All values below are estimates from a machine-learned model of what the named method would give, not calculations or measurements. Some random noise has been added.

[estimated DFT-r2SCAN] The interfacial segregation energy (energy at the preferred interface site, taking the semiconductor interior as zero) for P occupying one Ge site sitting between the Os film and the Ge(110) surface (remark: an idealized interface) is -1.3 eV.
For an interstitial Al atom at the interface of Zr on Ge(111) (remark: an idealized interface), estimated DFT-r2SCAN gives the energy of segregation (dopant at the optimal interface site minus dopant in the semiconductor) as -3.49 eV.
For reference, the estimated DFT-r2SCAN dopant segregation energy (best interface site relative to the semiconductor interior, negative if the interface is preferred) for an interstitial Fe atom at an interface site in the ZrAg/Si(001) stack (remark: an idealized interface) is -3.2 eV.
Applied to one N atom in an interstitial position at the junction of ScPt3 and Si(001) (remark: an idealized interface), estimated DFT-r2SCAN gives the interface segregation energy (referenced to the dopant inside the semiconductor, negative if the best interface site attracts it) as -2.0 eV.
Checked the estimated DFT-r2SCAN dopant segregation energy for the V5Si3 (relaxed from COD 1539602)/SiGe(110) interface with a substitutional P atom (remark: an idealized interface) and got about -1.32 eV.
In the case of Mo3Ge (A15) on Si(111) with interstitial Co at the interface (remark: an idealized interface), the minimum segregation energy (interface minus semiconductor interior, at the most favourable site) from estimated DFT-r2SCAN is -2.07 eV.
Question: For Al at an interstitial site in the interfacial region of ScGa (relaxed from COD 2310243)/SiGe(001) (remark: an idealized interface), what is the segregation energy (energy change on moving the dopant from inside the semiconductor to its most stable interface site) in estimated DFT-r2SCAN? Answer: -0.9 eV.
If estimated DFT-r2SCAN is used for Ni2Si on Ge(110) with the Pd interstitial at the interface (remark: an idealized interface), the resulting bulk-to-interface segregation energy is about -2.1 eV.
In estimated DFT-r2SCAN, the dopant segregation energy (best interface site relative to the semiconductor interior, negative if the interface is preferred) associated with Te on a host lattice site in the interfacial region of PdTe2 (relaxed from COD 2004955)/SiGe(110) (remark: an idealized interface) is -1.93 eV.
Evaluating the segregation energy (minimum dopant energy over interface sites minus its energy within the semiconductor) for the V5Si3/Ge(001) interface with Hf at an interstitial site (remark: an idealized interface) with estimated DFT-r2SCAN gives -3.2 eV.
Based on estimated DFT-r2SCAN, the segregation energy (energy change on moving the dopant from inside the semiconductor to its most stable interface site) for the Yb (fcc)/SiGe(110) heterointerface hosting C substituting for Si (remark: an idealized interface) is estimated at -0.9 eV.
With the estimated DFT-r2SCAN functional, the dopant segregation energy (positive if the dopant prefers the semiconductor interior to every interface site) for one Li atom in an interstitial position at the TaGe2/Si(001) interface (remark: an idealized interface) works out to -1.3 eV.
The estimated DFT-r2SCAN functional places the segregation energy (minimum dopant energy over interface sites minus its energy within the semiconductor) for Be on the Si sublattice at an interface site in the ScRh3/SiGe(001) stack (remark: an idealized interface) at about -0.7 eV.
Using estimated DFT-r2SCAN, we find that the interfacial dopant segregation energy for one N atom in place of a host Si atom at the junction of Zr5Ge3 and Si(001) (remark: an idealized interface) is -3.5 eV.
For the interfacial segregation energy for a single Mo interstitial at the buried interface of a-Mg0.8Al0.2O1.1-covered Si(001) (remark: an idealized interface; a learned potential made the glass), the estimated DFT-r2SCAN value is about -0.02 eV.
